Surrogate-model predictions

- Ir(110)/SnNb₂O₆(111̄) interface: surrogate r²SCAN+rVV10 (remark: this method failed a lab check: work of separation) interfacial work of separation 1.71 J/m^2
- Fd-3m ZrW2(100) on C2/m NbSb2(10-1): surrogate r²SCAN+rVV10 interfacial work of separation 2.89 J/m^2
- PaN(100)/LaVO₄(010) interface: surrogate r²SCAN+rVV10 (remark: this method failed a lab check: work of separation) interfacial work of separation 2.27 J/m^2
- TaC(100)/TaB(010) interface: surrogate r²SCAN+rVV10 interfacial work of separation 6.15 J/m^2